Machine-learning estimates, not calculations

| formula | case | method | remark | location of ε(0/-2) above the valence band edge [eV] |
|---|---|---|---|---|
| monoclinic ZrO2 | Li substituting for Zr next to a single H interstitial | ML-predicted HSE06 | shallow levels aren't counted | 1.5 |